(010) triclinic YC3N5 surface in P-1, from the bulk band edges | ML-r²SCAN | ionization potential 6.2 eV
cubic TaZn in Pm-3m | ML-r²SCAN | bulk modulus 171 GPa
Er/3C-SiC(110) | ML-r²SCAN with HSE06 band edges (remark: this method failed a lab check; 4f levels left out) | electron barrier 0.7 eV
trigonal BiGeS4 in P-3 | ML-r²SCAN+rVV10 | electron effective mass 0.5 m_e
Y12Fe6Sn in Im-3 | ML-r²SCAN | plasma frequency 1.6 eV
Fm-3m Li2Te(111)/Fm-3m NiSi2(111) junction | ML-r²SCAN+rVV10 (remark: this method failed a lab check) | work of separation 0.6 J/m²
monoclinic MnSb2Te4 in C2/m | ML-r²SCAN | electronic permittivity by r2SCAN 18
Na15ZnIn4O9F11 in R3m | ML-HSE | estimated band gap 2.8 eV
LaCu2/AlGaN2(10-10) | ML-r²SCAN with HSE06 band edges (remark: this method failed a lab check) | electron barrier 2.0 eV
V8Co in I4/mmm, (110) surface | an ML model of the study of adsorption in HSE06 (starting from r²SCAN+rVV10's structures) | adsorption energy of CO by HSE06 -2.9 eV
tetragonal Cs2PBr5 in I4mm, neutral v_{Br}, bromine-rich environment | ML-r²SCAN+rVV10 | formation energy 1.5 eV
BiScTe3 in R3m, Mg on Sc's site | ML-HSE (remark: further charges may be stable) | transition level above valence band (0/-1) 0.0 eV
V(110) on Ca-ended CaTiO3(010) (orthorhombic perovskite structure) | ML-r²SCAN+rVV10 (remark: this method failed a lab check) | work of separation 1.8 J/m²
Fm-3m NaBr(100)/4H SiC(11-20) junction | ML-r²SCAN+rVV10 (remark: this method failed a lab check) | work of separation 0.6 J/m²
(331) cubic WRe2Ge surface in Fm-3m | ML-r²SCAN | work function 4.7 eV
largely disordered Pb3Ru on amorphous ZrO2 | ML-r²SCAN (remark: a learned potential made the glass; this method failed a lab check) | effective work function 4.1 eV
(110) tetragonal BaIrSn3 surface in I4mm | ML-r²SCAN | surface energy 0.8 J/m2
trigonal CdSn3GeTe4Se in P3m1, v_{Se} | ML-DD-RSH-CAM (remark: further charges may be stable) | transition level above valence band (0/-1) 0.4 eV
(110) cubic ScPt6Sn surface in Fm-3m | ML-r²SCAN | work function 4.6 eV
monoclinic LiSrAlSb2 in P2/m, 300 K | ML-r²SCAN+rVV10 | isotopically pure lattice thermal conductivity 4 W/(m K)
amorphous AsSe (atomic ratio As:Se = 57:43) | an ML model of a learned potential | density 4.3 g/cm³
BaSr2O3 in Immm, Cl on O's site, in the growth that favours it most | ML-r²SCAN with HSE06 band edges (remark: further charges may be stable) | formation energy with Fermi level in mid gap 0.2 eV
tetragonal La2Y6Sn in I4/mmm | ML-r²SCAN | shear modulus 24 GPa
hexagonal BaPtO3 in P63/mmc, Ba and Pt on each other's sites, charge: 0 | ML-r²SCAN | energy to exchange two nearby atoms 7.4 eV